Estimates for ideal, clean interfaces

ML-estimated r²SCAN+rVV10 gives zinc-blende BN (100) on a rhombohedral IrF3 (01-12) substrate an ideal work of separation of 3.86 J m-2.
ML-estimated r²SCAN+rVV10 gives tetragonal NbPd3 (101) on an α-Ga (100) substrate an ideal work of separation of 3.5 J m-2.
ML-estimated r²SCAN+rVV10 gives Ta-terminated Ta2B (001) covered by Ti (0001) (remark: this method has passed no lab check, and failed one on pairs that react) an ideal work of separation of 4.66 J m-2.
ML-estimated r²SCAN+rVV10 gives NiAl(110) on Pd-ended PdCoO2(0001) (delafossite structure) (remark: this method has passed no lab check, and failed one on pairs that react) an ideal work of separation of 4.85 J m-2.